Approximate values: calculated results with some random noise added.

Note that the approximate HSE E(impurity in GaP) − E(impurity in Si) for H as an interstitial at the interface of GaP on Si(001) (1.69×10¹⁴ per cm²) is about 0.3 eV.
In the approximate PBE0 description of the V_O-V_O complex in hafnon (HfSiO4), the Eb (V_O^{0} + V_O^{1+} ⇌ (V_O-V_O)^{1+}, > 0 is attractive) is 1.29 eV.
Based on approximate r2SCAN+rVV10, the interfacial work of separation for YSb(100) deposited on SrGeO3(10-1) (remark: this method failed a lab check: work of separation) is estimated at 1.1 J m⁻².
According to approximate HSE, the migration barrier in the (0 0 1) plane for O-vacancy-assisted migration of O-site N in tetragonal SnO (#129, charge state -1) (remark: In r2SCAN, at the highest saddle, a mostly filled level lies 0.15 eV above the host's conduction edge, so with that method's gap the defect may not hold this charge there) equals 2.0 eV.
In this work, the energy change on segregation from the bulk for the In-for-Si substitution at plane 3, site 1 (4-fold coordinated by Si) in a-Ti0.33Si0.67-on-Si contact sample 2 at the approximate r2SCAN (VASP, relaxed) level is about -0.4 eV.
As for Cl migration by the interstitial mechanism in C (Fd-3m, diamond-cubic, charge -1) (remark: The program warned of excitonic_instability at the lowest form or on the highest hop, so an electronic state may not be the lowest; At the highest saddle the closed shell isn't the lowest electronic state; If the spin changes on the way, to 2 unpaired electrons, the barrier in r2SCAN could be as low as 2.56 eV; If the spin changes on the way, to 2 unpaired electrons, the barrier in HSE06 could be as low as 2.89 eV), the 3D migration energy barrier Em with approximate HSE comes out at about 3.08 eV.
Approximate r2SCAN (Ansatz, unrelaxed) electron Schottky barrier shift ΔφBn for the B-for-Si substitution at plane 3, site 2 (4-fold coordinated by Si) in a-Ti0.50Si0.50-on-Si contact sample 26: about 0.40 eV.
